Estimates from a network trained on simulations for possibly hypothetical materials.

We ran ML-DFT (r2SCAN) on Ag₇Al₄Cd₅Sr₆Zn (Pmm2, #25) and found that its ΔE_f is -0.27 eV atom⁻¹.
When Hf₄CuSi₄ on InAs(100) is calculated with ML-DFT (r2SCAN), the interface energy E_int is 0.48 J/m2.
When CaSeO3 (R3c) is calculated with ML-r2SCAN+U, the K_0 is 46.0 GPa.
When HNa₂SbZn (P2₁/m, #11) is calculated with ML-r2SCAN+rVV10, the hole effective mass is 0.45 m_0.
When C₁₃H₁₉NO₄ (P2₁, #4) is calculated with ML-hybrid DFT (HSE06), the clamped-ion dielectric permittivity ε(∞) is 2.48.
We ran ML-DFT (r2SCAN) on Ag₂Cd₂Pd₇Si (P4/mmm, #123) and found that its ΔE_f is -0.36 eV atom⁻¹.
When the Te vacancy in tellurium disulfide (R3̄m, #166) (at the allowed chemical potentials that minimize its formation energy) is calculated with ML-r2SCAN+rVV10 with HSE06 band edges (remark: further charges may be stable), the E_form (E_F at midgap) is 0.81 eV.
When Sc3Ti3N (Fd-3m) is calculated with ML-DFT (r2SCAN), the K_0 is 98 GPa.